Approximate values from a learned model (not calculations).

With ML-r2SCAN+U, we obtain for lithium silver scandium oxide (LiAgSc2O4) (C2/m) a B_0 of 118 GPa.